# Estimates from a network trained on simulations for materials that may not exist (not simulated directly)

ML-r2SCAN+rVV10 run on a-B0.8N0.2:H (10 at.% H, mass density 2.915 g cm⁻³) (remark: a learned potential made the glass) finished: formation energy per atom (E_form) = -0.10 eV/atom